ordered CsBr₀.₂₅Cl₀.₇₅ (space group Cmmm) by ML-r²SCAN+rVV10 shifted to the HSE06 gap => Vd 44
lithium orthoantimonate (Li₃SbO₄) (space group P4₂/mnm) by ML-r²SCAN shifted to the HSE06 gap => Vd 44